ML estimates (not first-principles results):

Ru3Mo electrode on a-HfO2 by ML-r²SCAN (remark: a learned potential made the glass) => work of separation with slabs frozen at the interface geometry 2.21 J/m^2
1L PtTe2/Nb(110) interface by ML-r2SCAN+rVV10 => unrelaxed interfacial cleavage energy 2.02 J/m^2
SrCaSi (Pnma), at 300 kelvin by ML-r²SCAN => lattice thermal conductivity κl in the absence of isotopic disorder 2.55 W/mK
NbNi3 on diamond(111) by ML-r2SCAN with HSE06 band edges (remark: this method failed a lab check) => Schottky barrier Φn 4.29 eV